Estimates, from a fitted model

# ML-estimated Debye characteristic temperature [K]; ML-estimated heat of formation [eV/atom]; ML-estimated incompressibility [gigapascals]; ML-estimated average volume per atom [Å³]; ML-estimated linear thermal expansion coefficient [10⁻⁶/K]
intermetallic YFeNi | 296 -0.26 100 16.59 12.7
tetragonal lanthanum nickel silicide LaNiSi3 (space group I4mm) | 449 -0.68 110 17.29 11.9
tin indium telluride Sn0.67In0.33Te | 187 -0.33 37 31.4 20.8
cubic lithium manganese germanide LiMnGe2 (space group Fm-3m) | 355 -0.24 73 15.13 18.5
strontium europium chloride Sr0.8Eu0.2Cl2 | 233 -2.8 36 27.5 22.6
Mg0.4Cd3.6BiB3O10 | 357 -2.0 110 12.04 8.7
TmSbPt | 259 -1.3 130 22.7 9.8
cubic intermetallic Au0.1Ni0.9 (space group Fm-3m) | 392 -0.02 190 11.53 12.9